The numbers that follow are not calculations or measurements: all are machine-learned estimates of what the specified method would give. Some random noise has been added.

Result for the Ir2Si (Co2Si type)/Ge(110) heterointerface hosting Si substituting for Ge (remark: an idealized interface), ML-estimated r2SCAN level, segregation energy: -0.7 eV.
[ML-estimated r2SCAN] The interface segregation energy for Nb5Si3 on SiGe(001) with C at an interstitial site at the interface (remark: an idealized interface) is -3.1 eV.
For the Sn_Ge substitutional defect at the interface of YPd3 (relaxed from COD 1522384) on Ge(001) (remark: an idealized interface), we find the ML-estimated r2SCAN energy of segregation (dopant at the optimal interface site minus dopant in the semiconductor) to be -0.45 eV.
Entry for the N-on-Si substitution at the interface that SiGe(001) forms with amorphous Ti0.8Si0.2O2 (remark: an idealized interface; a learned potential made the glass): ML-estimated r2SCAN segregation energy (negative when the best interface site is more stable than a site inside the semiconductor) = -1.5 eV.
The ML-estimated r2SCAN result for the minimum segregation energy (interface minus semiconductor interior, at the most favourable site) of interstitial Ag at the plane of contact between amorphous La0.6Al0.4O1.5 and Ge(001) (remark: an idealized interface; a learned potential made the glass) is -1.8 eV.
The ML-estimated r2SCAN result for the solute segregation energy (energy with the dopant at its preferred interface site less that with it in the semiconductor) of one Al atom in place of a host Si atom located at the Si(001)/amorphous SnO2 boundary (remark: an idealized interface; a learned potential made the glass) is about -1.8 eV.
At the ML-estimated r2SCAN level, the interface segregation energy for the Sc5Si3/Si(111) interface with a substitutional Te atom (remark: an idealized interface) is -2.78 eV.
When substitutional S sitting between the Ca film and the Si(001) surface (remark: an idealized interface) is treated with ML-estimated r2SCAN, the segregation energy is -4.3 eV.
When the HfN/Si(111) interface with an interstitial Ni atom (remark: an idealized interface) is treated with ML-estimated r2SCAN, the segregation energy (best interface site versus semiconductor bulk, negative values favour pile-up) is about -1.3 eV.
The ML-estimated r2SCAN result for the dopant segregation energy (best interface site relative to the semiconductor interior, negative if the interface is preferred) of a single B interstitial at the Gd5Si3/Si(111) interface (remark: an idealized interface) is -4.5 eV.
Property: best-site segregation energy; system: the S interstitial at the boundary between Ge(111) and a film of ZrSi2 (remark: an idealized interface); ML-estimated r2SCAN value: -2.30 eV.
Turning to substitutional Ge on the Si site at the Zn/Si(110) interface (remark: an idealized interface), the ML-estimated r2SCAN interface segregation energy amounts to 0.0 eV.
Using ML-estimated r2SCAN, we find that the segregation energy (negative when the best interface site is more stable than a site inside the semiconductor) for interstitial vanadium at the interface between VSi2 and Si(110) (remark: an idealized interface) is -3.1 eV.
In ML-estimated r2SCAN, the solute segregation energy (energy with the dopant at its preferred interface site less that with it in the semiconductor) associated with interstitial Ni at the Ge(001) face beneath a layer of amorphous Lu2O3 (remark: an idealized interface; a learned potential made the glass) is -0.21 eV.
ML-estimated r2SCAN | the Nb (bcc)/SiGe(110) heterointerface hosting the F_i defect (remark: an idealized interface) | bulk-to-interface segregation energy | -1.46 eV
[ML-estimated r2SCAN] The best-site segregation energy (interface minus semiconductor interior) for an interface between LaGa2 (relaxed from COD 8101139) and Ge(001) containing the Al interstitial (remark: an idealized interface) is -2.35 eV.
In ML-estimated r2SCAN, the minimum segregation energy (interface minus semiconductor interior, at the most favourable site) associated with a single Mg atom replacing Ge at the Yb/Ge(111) interface (remark: an idealized interface) is -1.0 eV.
